Within ML-r2SCAN meta-GGA, Sc2NiP (space group P321) is found to have a lowest volume plasmon energy Ep of 16.6 eV.

Within ML-r2SCAN meta-GGA, NASICON-type KHf2P3O12 is found to have a vib. free energy (298 K) of 59 meV atom⁻¹.

Within ML-r²SCAN+U, GaMnMgSrO5 (space group C2, monoclinic) is found to have a maximum phonon gap of 13 cm-1.

Within ML-GGA-PBEsol, MoZr3N6 (space group P63/mcm, hexagonal) is found to have a density of states at the Fermi level of 0.217 per eV per atom.

Within ML-r2SCAN meta-GGA, FeAu2Sb (space group P21/m, monoclinic) is found to have a density of states at the Fermi energy including spin-orbit interaction of 0.431 per eV per atom.

V2NiRu (space group I4/mmm) was studied in ML-r2SCAN meta-GGA, where its lowest volume plasmon energy Ep equals 11.4 eV.

Cd2Lu2O5 (space group Pnma, orthorhombic) was studied in ML-r²SCAN shifted to the HSE06 gap, where its optical anisotropy Δn (589 nm) equals 0.028.

Ba2Li4PSi3 (space group P-4m2) was studied in ML-r2SCAN meta-GGA, where its imaginary part of the interband dielectric function at 0.5 eV equals 17.3.